Note: every value here is a machine-learned estimate of the named method's result; none was calculated or measured. Some random noise has been added.

Next is an extra O atom between lattice sites in the first coordination shell of In occupying one Si site in SiGe (F-43m), where ML-estimated HSE06 puts the binding energy (separated minus paired, all defects neutral) at 0.8 eV.
Property: segregation energy (best interface site versus semiconductor bulk, negative values favour pile-up); system: the N_i defect in the interfacial region of amorphous La0.9Ga0.1O1.5/SiGe(001) (remark: an idealized interface; a learned potential made the glass); ML-estimated r2SCAN value: -1.79 eV.
The segregation energy (energy change on moving the dopant from inside the semiconductor to its most stable interface site) obtained with ML-estimated r2SCAN for an interstitial Al atom at the interface that Si(110) forms with Os (hcp) (remark: an idealized interface) is about -2.48 eV.
For a system consisting of a single Sr atom replacing W with a vacancy on the S sublattice as its nearest neighbour in bulk 2H-WS2, the ML-estimated HSE06 binding energy (neutral pair relative to its separate neutral parts, positive if bound) is about 2.4 eV.
This section concerns the complex formed when interstitial Ag joins a single Bi4V defect in Ge (Fd-3m), whose sequential binding energy (energy with which the preformed neutral cluster holds one further neutral interstitial) in ML-estimated HSE06 is about 0.67 eV.
If you need the defect-pair binding energy (all species neutral, positive for attraction) for the first-neighbour pair formed by Bi on the Al sublattice and Cl at a site normally held by N in wurtzite AlN, ML-estimated HSE06 gives 1.3 eV.
The ML-estimated HSE06 value of the pair binding energy (energy of the isolated neutral defects minus that of the neutral pair) for an interstitial Zn atom directly beside Ti at an interstitial site in crystalline InGaZnO4, with Ga and Zn ordered in rows is about -1.0 eV.
The ML-estimated r2SCAN result for the interfacial segregation energy (energy at the preferred interface site, taking the semiconductor interior as zero) of substitutional Ga placed at the HfIr3-on-Si(001) interface (remark: an idealized interface) is about -1.0 eV.
ML-estimated HSE06 predicts the interstitial binding energy (relative to the existing neutral cluster and a distant neutral interstitial, positive if bound) for interstitial Mo attached to the Bi3V complex in silicon to be 1.4 eV.
Checked the ML-estimated r2SCAN work of separation (relaxed separated slabs minus the joined interface, per unit area, with the impurity on its preferred side) for an overlayer of Fe(110) on CaO(001) (rock salt structure) with 8.8 atoms/nm² of Al at the buried interface (remark: not checked against measurements) and got 1.5 J/m2.
For the pairing energy (isolated neutral defects minus neutral pair, positive if bound) of BeO (P63mc) with the Ag_Be substitutional defect sitting right next to an interstitial Mo atom, ML-estimated HSE06 yields about 7.0 eV.
ML-estimated HSE06 binding energy (separated minus paired, all defects neutral) for a defect pair in monolayer MoS2 with an extra Co atom on the monolayer next to the vanadium adatom: about 3.0 eV.
Within ML-estimated HSE06, the pair stabilization energy (energy saved by combining two neutral defects into a neutral complex) for the Si monovacancy in the first coordination shell of Zr occupying one Si site in SiGe (F-43m) comes to about 2.7 eV.
If you need the pairing energy (isolated neutral defects minus neutral pair, positive if bound) for bulk 2H-WS2 containing the W vacancy and substitutional Ta on the W site as nearest neighbours, ML-estimated HSE06 gives about 0.05 eV.
Turning to the TiN/Si(111) interface with In on the Si sublattice (remark: an idealized interface), the ML-estimated r2SCAN segregation energy (minimum dopant energy over interface sites minus its energy within the semiconductor) amounts to -1.6 eV.
ML-estimated r2SCAN+rVV10 predicts the relaxed work of separation for the Au(001)-on-rhombohedral trifluoride-type AlF3(01-12) interface carrying S at 11.7 atoms per nm² (remark: this method failed a lab check: a work of adhesion's change between two substrates) to be 0.5 J/m².
[ML-estimated r2SCAN] The interfacial segregation energy (energy at the preferred interface site, taking the semiconductor interior as zero) for the Te-on-Si substitution at the interface between Mg (hcp) and SiGe(110) (remark: an idealized interface) is about -1.8 eV.
